Properties predicted by machine learning for known or invented materials (not calculations)

When FeYAlF₆ (C2) is calculated with ML-r2SCAN+U and HSE06, the static k value is 8.

We ran ML-r2SCAN+rVV10 on a Cu₂HgGeS₄(010) slab (Pmn2₁) and found that its E_surf is 0.4 J/m^2.